Predictions of a model fitted to DFT for materials that may not exist

With ML-r2SCAN+rVV10, we obtain for amorphous Ge0.11Si0.27Sb0.28Te0.34 (remark: a learned potential made the glass) a per-atom formation energy of 0.09 eV/atom.
Calculations on CuMg(SO4)2 (space group P21/c, #14) with ML-r2SCAN and HSE06 yield an electronic dielectric constant of 2.72.
Calculations on the Ga3Fe18NiIr2 (0001) surface (space group R32, #155) with ML-DFT-r2SCAN yield a surface energy per unit area of 2.15 J/m2.
Calculations on CuGaSiSe4 (space group I-4) with ML-DFT-r2SCAN yield a CBM effective mass of 0.246 m_0.
With ML-DFT-r2SCAN, we obtain for Li2HgSbPdS3 (space group Cmc21, #36) an electronic dielectric constant of 10.9.
Calculations on amorphous Sn39In28Zn20Zr13 oxide with ML-DFT-r2SCAN (remark: a learned potential made the glass) yield a static k value of 16.2.
Calculations on Ba2Ca6Al7O20F3 (space group C2/m, #12) with ML-DFT-r2SCAN yield a formation enthalpy of -3.20 eV/atom.
Calculations on BL W2AgS4 with ML-r2SCAN+rVV10 (remark: this method failed a lab check) yield a work of separation of 0.387 J/m2.
With ML-DFT-HSE06, we obtain for W at the Nb position in Li4Ta3NbO12 (space group R3, #146) (remark: further charges may be stable) a (+/0) CTL above the VBM of 4.13 eV.
Calculations on Mg3V on an a-ZrO2 substrate with ML-DFT-r2SCAN (remark: a learned potential made the glass; this method failed a lab check) yield an effective workfunction Φ_eff of 3.54 eV.
With ML-DFT-HSE06, we obtain for an interstitial H atom in half-Heusler HoPdBi (remark: further charges may be stable; 4f levels left out) a (0/-) CTL above the VBM of 0.00 eV.
Calculations on Ca16PtAu7N8 (space group C2/m, #12) with ML-DFT-r2SCAN yield an estimated band gap of 0.00 eV.
With ML-r2SCAN+rVV10, we obtain for Pb(111) on NbSi2(11−21) (C40 structure) (remark: this method failed a lab check) a work of separation of 1.44 J/m2.
With ML-DFT-r2SCAN, we obtain for the Zr2Ta21RuW2 (10-14) surface (space group R-3m, #166) a WF of 3.89 eV.
Calculations on amorphous Al0.84B0.14Zr0.02O1.51 with ML-r2SCAN+rVV10 (remark: a learned potential made the glass) yield a mass density ρm of 3.10 g/cc.
With ML-DFT-r2SCAN, we obtain for KAg2Ge3N9O6 (space group Pbcm, #57) a hole effective mass of 5.6 m_0.
With ML-DFT-r2SCAN, we obtain for Cu2BeGeS4 (space group I-4, #82) a hole effective mass of 0.91 m_0.
With ML-DFT-r2SCAN, we obtain for Co and Pt on each other's sites in Fe3Co3Pt2 (space group R-3m, #166) (charge: 0) a ΔE for site exchange of a nearby atom pair of 0.06 eV.
With ML-r2SCAN+rVV10, we obtain for BaAg2O2 (space group I41/amd, #141) a formation enthalpy of -1.29 eV/atom.
With ML-DFT-r2SCAN, we obtain for the Sr2Cu3As4 (010) surface (space group Ibam, #72) a WF of 3.80 eV.
Calculations on bilayer InS2 with ML-r2SCAN+rVV10 (remark: this method failed a lab check) yield a work of separation of 0.288 J/m2.
Calculations on the MoZnGe2 (110) surface (space group I4/mmm, #139) with ML-DFT-r2SCAN yield a surface energy per unit area of 1.40 J/m2.
With ML-DFT-r2SCAN, we obtain for a neutral O vacancy in MoO3 (space group P21/c) (O-rich) a formation energy of 2.72 eV.
Calculations on the (101) surface of CoNi4Pd3 (space group I4/mmm) with ML-r2SCAN+rVV10 yield a surface energy per unit area of 2.30 J/m2.